Machine-learning estimates, not calculations

Calculations on Ag3Sn (001) [Pmmn] on an As2SO6 (001) [P2_12_12] substrate with ML-predicted r²SCAN+rVV10 (remark: this method failed a lab check: work of separation) yield a work of separation (WoS) of 0.3 J/m².

Calculations on the interface between La (001) and TiAl-terminated Ti3AlC (001) with ML-predicted r²SCAN+rVV10 (remark: this method has passed no lab check, and failed one on pairs that react) yield an interfacial cleavage energy of 2 J/m².

With ML-predicted r²SCAN+rVV10, we obtain for I-42d CuInSe2(110) on R-3m RbTmS2(10-14) a work of separation (WoS) of 0.5 J/m².

Calculations on V3Si (111) [Pm-3n] on a Ni2In3 (0001) [P-3m1] substrate with ML-predicted r²SCAN+rVV10 yield a work of separation (WoS) of 3.1 J/m².

With ML-predicted r²SCAN+rVV10, we obtain for YSi2 (001) [I4_1/amd] on a ZnSe (110) [F-43m] substrate (remark: this method failed a lab check: work of separation) a work of separation (WoS) of 0.7 J/m².

Calculations on P6/mmm NdGa2(0001) on P42/mnm TiO2(100) with ML-predicted r²SCAN+rVV10 (remark: this method failed a lab check: work of separation) yield a work of separation (WoS) of 2 J/m².

With ML-predicted r²SCAN+rVV10, we obtain for P-3m1 Ti2O(0001) on P6322 Ni3N(0001) a work of separation (WoS) of 6.4 J/m².

Calculations on Ni3Sn4 (100) [C2/m] on a Ru5Si3 (010) [Pbam] substrate with ML-predicted r²SCAN+rVV10 yield a work of separation (WoS) of 3.6 J/m².

Calculations on Nb5B6 (010) [Cmmm] on a GaSe (0001) [P-6m2] substrate with ML-predicted r²SCAN+rVV10 (remark: this method failed a lab check: work of separation) yield a work of separation (WoS) of 1.6 J/m².

With ML-predicted r²SCAN+rVV10, we obtain for I4/mcm V5Si3(100) on I-42m V3S(100) a work of separation (WoS) of 5.2 J/m².

With ML-predicted r²SCAN+rVV10, we obtain for PtIn2 (111) [Fm-3m] on a MgAu (100) [Pm-3m] substrate a work of separation (WoS) of 1.7 J/m².

Calculations on CuAl2 (211) [I4/mcm] on a Mg (10-11) [P6_3/mmc] substrate with ML-predicted r²SCAN+rVV10 yield a work of separation (WoS) of 1.8 J/m².

Calculations on LaYO3 (100) [Pnma] on a PbTiO3 (100) [P4mm] substrate with ML-predicted r²SCAN+rVV10 yield a work of separation (WoS) of 1.9 J/m².

Calculations on Nb4O5 (100) [P4_2/nmc] on a TiSi (210) [Pnma] substrate with ML-predicted r²SCAN+rVV10 yield a work of separation (WoS) of 3 J/m².

Calculations on AlGaAs2 (100) [P-4m2] [zincblende (110)] on a Ga2AsP (100) [P-4m2] [zincblende (110)] substrate with ML-predicted r²SCAN+rVV10 yield a work of separation (WoS) of 2.1 J/m².

Calculations on Be(0001) on RuO2(110) (rutile structure) with ML-predicted r²SCAN+rVV10 (remark: this method has passed no lab check, and failed one on pairs that react) yield an interfacial cleavage energy of 3.9 J/m².

Calculations on V2C (110) [Pbcn] on a NiMnSb (110) [F-43m] substrate with ML-predicted r²SCAN+rVV10 yield a work of separation (WoS) of 3.6 J/m².

Calculations on Pm-3m Ca3BiN(100) on Pnna GeAsSe(001) with ML-predicted r²SCAN+rVV10 yield a work of separation (WoS) of 0.9 J/m².

With ML-predicted r²SCAN+rVV10, we obtain for the interface between Li (110) and Co-terminated CoSi (111) (remark: this method has passed no lab check, and failed one on pairs that react) an interfacial cleavage energy of 2.3 J/m².

With ML-predicted r²SCAN+rVV10, we obtain for TiH2 (101) [I4/mmm] on an AlTi4N3 (0001) [P6_3/mmc] substrate a work of separation (WoS) of 3.5 J/m².

With ML-predicted r²SCAN+rVV10, we obtain for Pm-3m MgPd(110) on Fm-3m SnF3(110) (remark: this method failed a lab check: work of separation) a work of separation (WoS) of 1.8 J/m².

With ML-predicted r²SCAN+rVV10, we obtain for Zn2V2O7 (110) [C2/m] on a Mg2V2O7 (010) [P-1] substrate a work of separation (WoS) of 1.1 J/m².

Calculations on the interface between Zn (0001) and W-terminated W2B (001) with ML-predicted r²SCAN+rVV10 (remark: this method has passed no lab check, and failed one on pairs that react) yield an interfacial cleavage energy of 3.5 J/m².

Calculations on SrZn2As2 (0001) [P-3m1] on a BiI3 (01-12) [R-3] substrate with ML-predicted r²SCAN+rVV10 yield a work of separation (WoS) of 0.4 J/m².

Calculations on InS (100) [Pnnm] on a SnO2 (100) [P4_2/mnm] substrate with ML-predicted r²SCAN+rVV10 yield a work of separation (WoS) of 0.4 J/m².

Calculations on Ag3PO4 (100) [P-43n] on an Ag2SO4 (011) [Fddd] substrate with ML-predicted r²SCAN+rVV10 yield a work of separation (WoS) of 0.8 J/m².

With ML-predicted r²SCAN+rVV10, we obtain for MoSi2 (101) [I4/mmm] on a K2HgO2 (001) [I4/mmm] substrate (remark: this method failed a lab check: work of separation) a work of separation (WoS) of 0.7 J/m².

Calculations on Fm-3m Li2S(110) on Pm-3m SrZrO3(100) with ML-predicted r²SCAN+rVV10 yield a work of separation (WoS) of 0.9 J/m².

Calculations on AlTaO4 (010) [Pbcn] on a BiF3 (010) [Pnma] substrate with ML-predicted r²SCAN+rVV10 yield a work of separation (WoS) of 0.8 J/m².

Calculations on the interface between CuZn (110) and LaGaO3 (100) with ML-predicted r²SCAN+rVV10 (remark: this method failed a lab check: a work of adhesion's change between two substrates) yield an interfacial cleavage energy of 1.1 J/m².

Calculations on the interface between Mo (110) and HfSi2 (101) with ML-predicted r²SCAN+rVV10 (remark: this method has passed no lab check, and failed one on pairs that react) yield an interfacial cleavage energy of 3.9 J/m².

Calculations on VIr3 (100) [Pm-3m] on a ThGe (100) [Fm-3m] substrate with ML-predicted r²SCAN+rVV10 yield a work of separation (WoS) of 4.1 J/m².